Machine-learning estimates, not calculations

compound, space group, case, functional, remark, (0/-1) level relative to the valence band maximum [eV]
4H-SiC, P6₃mc, Li in an interstitial position paired with Si-site Na (Liᵢ–Na_{Si}), ML-HSE06 hybrid DFT, shallow levels aren't counted, 1.05
m-HfO₂, -, Hf-site Sr paired with Hf-site B (Sr_{Hf}–B_{Hf}), ML-HSE06 hybrid DFT, shallow levels aren't counted, 0.85